Approximate values from a learned model for real and hypothetical materials (not simulated directly).

When Mn₂Ba₃GeO₉ (P3m1, trigonal) is calculated with ML-r²SCAN+U and HSE06, the ε_inf is 4.83.

We ran ML-HSE06 hybrid DFT on SrTmInO4 (Pmc21) and found that its ε_inf is 3.78.